# Machine-learning estimates for real and hypothetical materials

- Ca2CuO3 (space group Immm), migration of the calcium vacancy, ion charge: 2, path: the easiest: ML-r2SCAN on a learned potential's paths migration barrier 1.2 eV
- (P2O5)0.778(Al2O3)0.074(GeO2)0.148 glass: ML-r2SCAN (remark: a learned potential made the glass) static dielectric constant 5.0